* Dy(10-11) [P63/mmc]/K2PdCl4(001) [P4/mmm] interface: ML-r²SCAN+rVV10 with HSE06 band edges (remark: this method failed a lab check; 4f levels left out) electron Schottky barrier 0.34 eV
* MgPd(110) [Pm-3m]/GaF3(10-14) [R-3c] interface: ML-r²SCAN+rVV10 with HSE06 band edges (remark: this method failed a lab check) electron Schottky barrier 1.22 eV
* TiAl3(001) [I4/mmm]/LaAsTe(100) [Pnma] interface: ML-r²SCAN+rVV10 with HSE06 band edges (remark: this method failed a lab check) electron Schottky barrier 0.09 eV
* Pbcn W2C(010) on P63/mmc WSe2(0001): ML-r²SCAN+rVV10 with HSE06 band edges (remark: this method failed a lab check) electron Schottky barrier 0.53 eV
* NiSi2(111) [Fm-3m]/AlInP2(100) [P-4m2] [zincblende (110)] interface: ML-r²SCAN+rVV10 with HSE06 band edges (remark: this method failed a lab check) electron Schottky barrier 1.01 eV
* TaS2(0001) [P63/mmc]/SrO(100) [Fm-3m] interface, coincidence cell 2: ML-r²SCAN+rVV10 with HSE06 band edges (remark: this method failed a lab check) electron Schottky barrier 3.93 eV
* IrO2(100) [P42/mnm]/CsAuCl3(001) [I4/mmm] interface: ML-r²SCAN+rVV10 with HSE06 band edges (remark: this method failed a lab check) electron Schottky barrier 0.26 eV
* Pm-3m SrHg(111) on R3m InSe(0001): ML-r²SCAN+rVV10 with HSE06 band edges (remark: this method failed a lab check) electron Schottky barrier 0.21 eV
* Fm-3m TaN(100) on F-43m InSb(110): ML-r²SCAN+rVV10 with HSE06 band edges (remark: this method failed a lab check) electron Schottky barrier -0.01 eV
* WSi2(001) [I4/mmm]/ZnTe(110) [F-43m] interface: ML-r²SCAN+rVV10 with HSE06 band edges (remark: this method failed a lab check) electron Schottky barrier 1.12 eV
* As(0001) [R-3m]/YNbO4(22-1) [C2/c] interface: ML-r²SCAN+rVV10 with HSE06 band edges (remark: this method failed a lab check) electron Schottky barrier 1.39 eV
* Fm-3m Pt(100) on P4/nmm LaOBr(001), fit 2: ML-r²SCAN+rVV10 with HSE06 band edges (remark: this method failed a lab check) electron Schottky barrier 2.01 eV
* Rh(100) [Fm-3m]/ZnS(100) [F-43m] interface, coincidence cell 2: ML-r²SCAN+rVV10 with HSE06 band edges (remark: this method failed a lab check) electron Schottky barrier 2.01 eV
* NiGe(101) [Pnma]/Ga2AsP(100) [P-4m2] [zincblende (110)] interface: ML-r²SCAN+rVV10 with HSE06 band edges (remark: this method failed a lab check) electron Schottky barrier 1.11 eV
* P-3m1 Sb2Te(0001) on R-3m NaInSe2(10-14): ML-r²SCAN+rVV10 with HSE06 band edges (remark: this method failed a lab check) electron Schottky barrier 0.60 eV
* P6/mmm YB2(10-10) on P21/c HfO2(10-1): ML-r²SCAN+rVV10 with HSE06 band edges (remark: this method failed a lab check) electron Schottky barrier 1.54 eV